Crystal  Method  Valence offset (film less substrate) [eV]
Ca4P2O (001) (I4/mmm) covered by strontium fluoride (111) (Fm-3m), lattice match 2  ML-r²SCAN+rVV10 with HSE06 band edges  -6.10
zinc indium telluride (100) (I-4) covered by calcium sulfide (100) (Fm-3m)  ML-r²SCAN+rVV10 with HSE06 band edges  0.40
magnesium germanide (111) (Fm-3m) covered by zinc germanium nitride (100) (Pna2_1)  ML-r²SCAN+rVV10 with HSE06 band edges  -1.71
Pnma GeSe(100) on R3m InGaZnO4(11-20)  ML-r²SCAN+rVV10 with HSE06 band edges  2.37
copper indium sulfide (101) (I-42d) covered by silicon nitride (0001) (P6_3/m)  ML-r²SCAN+rVV10 with HSE06 band edges  -0.80
P-62m SrAs(10-10) on F-43m SiC(110)  ML-r²SCAN+rVV10 with HSE06 band edges  1.05
OsAs2 (001) (Pnnm) covered by Na2PtO2 (011) (Immm)  ML-r²SCAN+rVV10 with HSE06 band edges  -0.87
P21/m V2O5(001) on I-42d CuAlTe2(110)  ML-r²SCAN+rVV10 with HSE06 band edges  -2.26
I41/a SrWO4(101) on F-43m CdTe(100)  ML-r²SCAN+rVV10 with HSE06 band edges  -2.97
beryllium selenide (100) (F-43m) covered by cadmium telluride (100) (F-43m)  ML-r²SCAN+rVV10 with HSE06 band edges  0.48
indium niobate (010) (P2/c) covered by aluminum antimonide (110) (F-43m), lattice match 2  ML-r²SCAN+rVV10 with HSE06 band edges  3.50
germanium telluride (11-20) (R3m) covered by lithium fluoride (100) (Fm-3m)  ML-r²SCAN+rVV10 with HSE06 band edges  -4.75
germanium telluride (100) (Fm-3m) covered by gallium antimonide (111)A (F-43m)  ML-r²SCAN+rVV10 with HSE06 band edges  -0.07
Fm-3m NaF(100) on R-3m AgInO2(01-12), fit 3  ML-r²SCAN+rVV10 with HSE06 band edges  -3.68
silver gallium sulfide (101) (I-42d) covered by potassium hexafluorosilicate (110) (Fm-3m)  ML-r²SCAN+rVV10 with HSE06 band edges  -4.85
hafnium disulfide (0001) (P-3m1) covered by antimony selenide (100) (Pnma)  ML-r²SCAN+rVV10 with HSE06 band edges  1.16